Values estimated by a neural network for possibly hypothetical materials (not calculations):

Formula  Space group  Case  Functional  Remark  Result
Fm-3m TaN(100) on Fm-3m SrSe(100), fit 2  -  -  ML-r2SCAN+rVV10 with HSE06 band edges  this method failed a lab check  electron injection barrier 0.4 eV
SrSc2Se4  P2/m  -  ML-r2SCAN+rVV10  -  predicted electronic band gap 1.1 eV
monoclinic WReON3H2  Pm  -  ML-r2SCAN+rVV10  -  conduction-band effective mass 0.5 m_0
InGeTe3  P-31m  (10-11) surface, from the bulk band edges  ML-r2SCAN meta-GGA  -  ionization energy 5.4 eV